| Formula | Symmetry | System | Theory | Ionization potential [eV] |
|---|---|---|---|---|
| Rb2Ag(SCN)3 | P21/c | (001) surface, from the bulk band edges | ML-DFT-r2SCAN | 5.50 |